However they are worded, all statements below give machine-learned estimates of the named method's results, not calculations or measurements. Some random noise has been added.

As for the scandium-ruthenium pair (Sc_Si–Ru_i) in diamond cubic silicon, the E_b for neutral pair from neutral constituents (> 0 is attractive) with ML-estimated HSE06 comes out at about 2.56 eV.
For the Mo (110)/La2SiO5 (100) (X1 oxyorthosilicate type) interface with Cl at 12.4 atoms per nm² (remark: not checked against measurements), ML-estimated r2SCAN gives the work of separation as 0.4 J/m².
If ML-estimated r2SCAN is used for Sn occupying one Si site at the interface between TiSb and SiGe (001) (remark: an idealized interface), the resulting segregation energy (negative when the best interface site is more stable than a site inside the semiconductor) is -0.6 eV.
The ML-estimated r2SCAN result for the interface segregation energy of one vanadium atom in an interstitial position sitting between the TaC film and the Si (001) surface (remark: an idealized interface) is -2.3 eV.
With ML-estimated r2SCAN, the relaxed work of separation for the Sb (0001)/NiSi (011) (MnP type) stack with N at 1.50 monolayer coverage between the layers (remark: not checked against measurements) is 0.4 J/m².
For the interface between Cu (111) and Ti2N (111) (anti-rutile type) containing 0.27 ML of O (remark: this method has passed no lab check, and failed one on pairs that react), ML-estimated r2SCAN+rVV10 gives the relaxed work of separation as 1.3 J/m².
System: N on Te's site next to interstitial H in ZnTe (F-43m); functional: ML-estimated HSE06; binding energy (positive if they attract) (between neutral defects): 3.3 eV.
Turning to a dopant-vacancy complex of composition SAlV in diamond cubic silicon, the ML-estimated HSE06 full dissociation energy (cost of separating the cluster into a vacancy and individual dopants, all neutral) amounts to about 4.6 eV.
The binding energy (positive if they attract) (between neutral defects) for an Ag interstitial defect neighboring Sb at the Cd position in CdTe, according to ML-estimated HSE06, is 0.9 eV.
For a system consisting of a substitutional gallium atom next to a substitutional niobium atom (Ga_Si–Nb_Si) in diamond cubic silicon (#227), the ML-estimated HSE06 association energy (energy cost of separating the pair) for neutral pair from neutral constituents is 1.23 eV.
As for S_Si-Cu_Si in diamond cubic elemental silicon (Fd-3m), the association energy (neutral defects, positive if bound) with ML-estimated HSE06 comes out at 2.5 eV.
The entry for the CuAu (101)/TiSi2 (111) (C54 structure) interface with a sheet density of 8.9e14 Mg atoms per cm² (remark: not checked against measurements) records the ML-estimated r2SCAN film-substrate work of separation (including relaxation, with the impurity remaining on the surface where it is more stable) as 1.4 J/m².
